Surrogate-model predictions

1. CaF₂ (Fm3̄m), Moᵢ diffusion, fluorite-type, charge state +1: surrogate hybrid DFT (HSE06) migration barrier 1.93 eV
2. NiSi₂ (Fm3̄m), vacancy-assisted diffusion of substitutional Ag on Si sites, fluorite-type: estimated DFT (r2SCAN) migration barrier 2.04 eV
3. ZnTe (F4̄3m), Biᵢ diffusion, zinc-blende, charge state +1: estimated DFT (r2SCAN) migration barrier 0.95 eV
4. InGaZnO₄ (P2/m), Pᵢ diffusion, ordered crystalline, charge state +3: ML-estimated hybrid DFT (HSE06) migration barrier 1.79 eV